Surrogate-model predictions

Q: What does ML-HSE06 give for a complex of the Ge-on-Ga substitution and Ta substituting for Ga at nearest-neighbour separation in wurtzite GaN [P63mc] (remark: shallow levels aren't counted)?
A: The +3/+2 charge-state transition energy above the VBM is 2.04 eV.

Q: What does surrogate r2SCAN give for hafnium hopping via vacancies in ZnS [F-43m] (zinc-blende, on Zn's site, paired with a vacancy of Zn, charge -2)?
A: The migration barrier is 1.63 eV.

Task: estimate the surrogate HSE06 result for the first-neighbour pair formed by the As_C substitutional defect and one Mn atom in an interstitial position in diamond.
Answer: association energy for As_C(+1) + Mn_i(0) → As_C–Mn_i(+1) 0.9 eV

Q: What does estimated HSE06 give for F occupying one C site adjacent to Sn substituting for Si in 4H-SiC [P63mc] (remark: shallow levels aren't counted)?
A: The ε(+3/+1) above the valence band maximum is 0.82 eV.

Q: What does estimated HSE06 give for the C_Zr-F_i complex in monoclinic ZrO2?
A: The binding energy associated with C_Zr(-4) + F_i(-1) → C_Zr–F_i(-5) is -0.1 eV.

Task: estimate the surrogate HSE06 result for a single Sb atom replacing Al directly beside the Ga_Al substitutional defect in corundum (Al2O3).
Answer: pair binding energy (Ga_Al(0) + Sb_Al(0) → Ga_Al–Sb_Al(0)) 0.11 eV

Q: What does surrogate HSE06 give for niobium in place of one lanthanum atom beside a F_O substitution in hexagonal La2O3 (remark: shallow levels aren't counted)?
A: The ε(0/-1) above the valence band maximum is 4.86 eV.

Q: What does surrogate HSE06 give for the nearest-neighbour pair of the Si-on-Hf substitution and Nb on the Si sublattice in hafnon (HfSiO4) (remark: shallow levels aren't counted)?
A: The transition level above valence band (-2/-3) is 6.27 eV.

Task: estimate the ML-predicted HSE06 result for a Si_i interstitial beside aluminum at a silicon site in α-quartz SiO2.
Answer: binding energy for Al_Si(0) + Si_i(+2) → Al_Si–Si_i(+2) 1.95 eV

Q: What does ML-predicted HSE06 give for Cd substituting for Ga paired with Cl replacing an O atom in β-Ga2O3 [C2/m]?
A: The binding energy (positive if they attract) (between neutral defects) is 3.97 eV.

Task: estimate the estimated r2SCAN result for vacancy-assisted Ge on Zn sites (with V_Zn) [0] in ZnO (wurtzite).
Answer: rate-limiting migration barrier 1.69 eV

Task: estimate the ML-HSE06 result for one Na atom in place of a host In atom with Ag on the In sublattice as its nearest neighbour in zinc-blende InP [F-43m] (remark: shallow levels aren't counted).
Answer: transition level below conduction band (-1/-2) 0.82 eV